Learned estimates of DFT results for known or invented materials:

## Bi2NiCu2O6 (P21, #4)
ML-r2SCAN+U results
m_h*: 4.3 m0

## AcCa3Sb3 (R-3), (10-11) surface
ML-r2SCAN+rVV10 results
E_surf: 0.68 J m⁻²

## CuKO2 (Immm, #71), temperature: 300
ML-DFT (r2SCAN) results
isotopically pure average lattice thermal conductivity at 300 K (r2SCAN, BTE): 10.8 W m-1 K-1

## Sn5Ni5Ta4 (I-4, #82)
ML-DFT (r2SCAN) results
formation energy per atom: -0.25 eV atom⁻¹

## Y2SrSi3O10 (I-4, #82)
ML-hybrid DFT (HSE06) results
electronic dielectric constant: 3.00

## amorphous In48Zn26W17Sn9 oxide
ML-r2SCAN with HSE06's shift results
remark: a learned potential made the glass; this method failed a lab check
predicted Tauc band gap: 3.13 eV

## Sn16NaGe3Sb3 (R3m, #160)
ML-hybrid DFT (HSE06) results
predicted band-gap energy: 0.22 eV

## Ir dissolved in Al at 400 K
ML-DFT (r2SCAN) results
grain-boundary segregation free energy ΔG_seg: -0.63 eV

## amorphous Al88Zr7Si5 oxynitride with 45% N
ML-r2SCAN with HSE06's shift results
remark: a learned potential made the glass; this method failed a lab check
predicted Tauc band gap: 4.13 eV

## Cu3YO3 (Pccn, #56)
ML-G0W0 with spin-orbit coupling results
predicted band-gap energy: 2.05 eV

## AlCuO2 (P63/mmc, #194), F_O center, in the growth environment that most promotes this defect
ML-r2SCAN with HSE06 band edges results
remark: further charges may be stable
E_form (E_F at midgap): 2.51 eV

## TiZnCO5 (C2/c, #15), H_i center
ML-hybrid DFT (HSE06) results
remark: further charges may be stable
(0/+) level relative to the valence band maximum: 3.54 eV

## β-Al0.75In0.5Ga0.75O3/β-AlGaO3 on β-In0.25Ga1.75O3(−201)
an ML model of a dielectric-dependent hybrid + spin-orbit coupling results
remark: this method failed a lab check
conduction band lineup (β-AlGaO3 measured from β-Al0.75In0.5Ga0.75O3): 0.49 eV

## Zn0.5625Mg0.4375S0.5Se0.5–In0.25Al0.5Ga0.25As0.875P0.125 heterointerface, (001) orientation, at the in-plane lattice constant of GaAs0.875P0.125
ML-HSE06 + spin-orbit coupling results
remark: this method failed a lab check
valence band lineup (Zn0.5625Mg0.4375S0.5Se0.5 measured from In0.25Al0.5Ga0.25As0.875P0.125): -1.41 eV

## ordered Mg0.5Hg0.25Zn0.25O (I-42m, #121), (102) facet
ML-DFT (r2SCAN) results
ionisation energy: 5.77 eV

## iridium(111) bonded to lithium tantalate (11−20) (lithium niobate structure)
ML-r2SCAN+rVV10 results
remark: this method failed a lab check
work of separation: 1.57 J m⁻²